Machine-learning estimates, not calculations

compound	symmetry	case	theory	remark	(0/1+) charge transition level above the VBM [eV]
ZrHfO4	Pc	Zn_Hf-Y_Zr complex, ordered alloy	ML-HSE06	shallow levels aren't counted	0.62